Estimates, from a fitted model

For each compound: ML-estimated atomic volume [Å³ per atom]; ML-estimated bulk modulus B [GPa]; ML-estimated thermal conductivity [W/(m K)]
Hf0.6Ni0.4CoSi, 12.89 190 9.0
CsYbO2, 18.15 78 2.46
Sr4Al3O6F4, 12.91 120 3.39
V9SINF5, 13.71 90 1.95
Ce3Fe0.1Ga1.45In0.15S7, 23.3 65 1.30
Na2NiS2O8, 11.95 52 2.94
Na3CdAsSe4, 25.8 26 0.65
CsAuC2F8, 16.45 11 0.82
TeRuGe, 19.22 110 8.7
Ni4AsBO, 10.69 180 13.1
LaAl3B4O12 [R32, #155], 9.24 180 6.8
H2PbClF, 16.64 21 0.84
MgAl3, 18.04 62 148
CsBaPS3, 30.8 22 0.71
Sr3Ge13Pt4, 20.1 100 15.6
C3CeO13Sr3V, 13.07 76 1.52